Estimates for ideal, clean interfaces

Zr3Te (100) deposited on LaPb3 (100)
functional: ML-r²SCAN+rVV10
ideal work of separation (W_sep): 1.82 J m⁻²

Pt2Si3 (0001) deposited on rhombohedral GeTe (11-20)
functional: ML-r²SCAN+rVV10
remark: this method failed a lab check: work of separation
ideal work of separation (W_sep): 1.42 J m⁻²

Ti(0001) on Ta2O5(111) (B-type pentoxide structure)
functional: ML-r²SCAN+rVV10
remark: this method failed a lab check: a work of adhesion's change between two substrates
separation work: 3.2 J m⁻²

TiTe2 (0001) deposited on RbLuO2 (10-14)
functional: ML-r²SCAN+rVV10
remark: this method failed a lab check: work of separation
ideal work of separation (W_sep): 0.46 J m⁻²